Output of a DFT surrogate for possibly hypothetical materials:

| compound | symmetry | theory | average sound velocity [km s⁻¹] |
|---|---|---|---|
| CuMg3(CO3)4 | C2 | ML-DFT-r2SCAN | 4.68 |
| KMgVO4 (potassium magnesium orthovanadate) | Cmc21 | ML-DFT-r2SCAN | 3.03 |